Machine-learning estimates, not calculations

Crystal & Theory & Remark & Work of separation [J/m²] \\
\hline
orthorhombic Mo2C(101)/orthorhombic RbO(001) stack & ML-estimated r2SCAN+rVV10 & this method failed a lab check: work of separation & 0.4 \\
tetragonal HfH2(101)/rhombohedral PdCoO2(01-12) stack & ML-estimated r2SCAN+rVV10 & - & 2.9 \\